Estimates, from a fitted model

# ML-estimated Debye θ [K]; ML-estimated Young modulus [gigapascals]
CaPSi | 432 100
SbSe2 | 172 35
SmCo2Zn20 | 339 140
SnCl4 | 135 12
CoTa | 334 250
Ga20Si4Te (I4/m, tetragonal) | 284 80
YbMg2As0.02Sb1.98 | 243 69
In1.88Ga0.12Co3.05Te0.62S1.32 | 304 130
Li0.288TaCu0.012S2 | 257 100
F9OSbW | 196 26
Si0.02C0.98 | 2049 1000
HfAs1.4Se0.45S0.05 | 315 160
As2Cu2MnO2Sr2 | 252 100
LaFe3.68P12Pt0.32 (Im-3) | 639 280
O26Sr5Tb14 | 401 160
Cr2Pr3 | 154 36
Cu4DyMg | 296 110
La0.85Co0.4Ni3.6Ge12 | 344 140
Mn3Re7 | 385 370
AgSbTi (F-43m, cubic) | 227 90
AuF2.25Cl0.75 | 155 25
ZrCo0.05Te2.7S0.3 | 190 51
Al0.954In0.75Si0.348Mo0.948 | 376 200
Ni12Pd7Tm2 | 333 180